Estimates, from a fitted model

The ML-estimated c lattice parameter of tetragonal ordered K<sub>0.5</sub>Li<sub>0.5</sub>F<sub>2</sub> [I4/mcm, no. 140] takes the value 7.2 Angstrom.